These calculated values have been blurred a little, so none is exact.

The approximate r2SCAN (VASP, relaxed) data give the segregation energy relative to the bulk for In in a void of the film (site 1, with 1 Ti, 4 Ge and 2 Si as neighbours) at a contact of amorphous Ti0.50(Si,Ge)0.50 on Si0.5Ge0.5, sample 11 as about -0.6 eV.
For Se_Ge at the a-Ti0.50(Si,Ge)0.50/Si0.5Ge0.5 interface (wide sample 3, plane 1, site 7, neighbors: 3 Ti, 2 Ge, 1 Si), the segregation energy relative to the bulk expected from approximate HSE06 + spin-orbit coupling is about -2.04 eV.
Approximate HSE06 + spin-orbit coupling puts the segregation energy relative to the bulk for In for Ge in plane 3 (site 4, with 2 Ge and 2 Si as neighbours) at a contact of amorphous Ti0.50(Si,Ge)0.50 on Si0.5Ge0.5, sample 9 at about -0.7 eV.
With exchange and correlation described by approximate r2SCAN (Ansatz, unrelaxed), the segregation energy relative to the bulk for the B-doped a-Ti0.50Si0.50/Si contact (sample 11, dopant on Si site 1 in plane 3, with 4 Si neighbors) is about -0.65 eV.
Turning to Sb in place of Ge in the film of an a-Ti0.50(Si,Ge)0.50-on-Si0.5Ge0.5 contact (site 17 of wide sample 3, coordination 5 Ti + 1 Ge + 3 Si), the approximate HSE06 + spin-orbit coupling (Ansatz) segregation energy relative to the bulk amounts to about -0.42 eV.
The approximate HSE06 (Ansatz, unrelaxed, spin orbit: False) data give the segregation energy relative to the bulk for wide model 1 of the a-Ti0.50Si0.50/Si interface with Sb_Si in plane 5 (site 8, 4 Si in the first shell) as -0.34 eV.
The value we adopt for the approximate HSE06 (VASP, unrelaxed) segregation energy relative to the bulk of Ga for Ge in the film (site 15, with 6 Ti, 1 Ge and 1 Si as neighbours) at a contact of amorphous Ti0.50(Si,Ge)0.50 on Si0.5Ge0.5, wide sample 3 is -0.2 eV.
The segregation energy relative to the bulk obtained with approximate r2SCAN (VASP, relaxed, spin orbit: False) for the amorphous Ti0.50(Si,Ge)0.50 contact to Si0.5Ge0.5 with Ge replaced by Sb in the film (sample 21, site 4, neighbours: 6 Ti) is -1.3 eV.
